monoclinic Ir4Pt3Au2 (space group C2/m) | ML-r2SCAN | largest principal plasma frequency 4.8 eV
monoclinic Ca3Pd4Ga2 (space group C2/m) | ML-r2SCAN | largest principal plasma frequency 6.0 eV
Y2Mn15Fe4 (space group I4/mmm) | ML-r2SCAN | largest principal plasma frequency 1.9 eV
monoclinic BaMnAgSn3Rh (space group P2_1/m) | ML-r2SCAN | largest principal plasma frequency 4.0 eV